Read every value below as a machine-learned estimate of what the stated method would give, not as a calculation or measurement. Some random noise has been added.

Surrogate DFT-r2SCAN puts the work of separation after relaxation for the Cu(111)/baddeleyite-type HfO2(111) junction incorporating 6.2 atoms of Al per square nanometre (remark: not checked against measurements) at about 1.09 J/m^2.
Question: For the (Ag_Ga + As_P) complex in GaP, what is the binding energy Eb (neutral defects, energy cost of separating the pair) in surrogate DFT-HSE06? Answer: about -0.29 eV.
Note that the surrogate DFT-r2SCAN segregation energy (minimum dopant energy over interface sites minus its energy within the semiconductor) for a substitutional Sb atom at the TiN (rock salt)/Si(111) interface (remark: an idealized interface) is -0.67 eV.
In the case of the Rh(001)/PdCoO2(01-12) interface with a sheet density of 1.0e15 Mn atoms per cm² (remark: this method has passed no lab check, and failed one on pairs that react), the relaxed separation work (lower of the values for leaving the impurity on the film or on the substrate) from surrogate r2SCAN+rVV10 is 3.5 J/m^2.
Result for a chromium–hydrogen defect pair (Cr_i–H_Ge) in zincblende Si0.5Ge0.5 (long-range-ordered alloy), surrogate DFT-HSE06 level, Eb for neutral pair from neutral constituents (positive if bound): 2.2 eV.
Estimated segregation energy (minimum dopant energy over interface sites minus its energy within the semiconductor) for an extra S atom between lattice sites at an interface site in the a-TiO2/Si(001) stack (remark: an idealized interface; a learned potential made the glass) (surrogate DFT-r2SCAN): -2.5 eV.
[surrogate DFT-r2SCAN] The interface segregation energy (referenced to the dopant inside the semiconductor, negative if the best interface site attracts it) for Mo3Ge on Ge(111) with a single Ga atom replacing Ge at the interface (remark: an idealized interface) is about -0.8 eV.
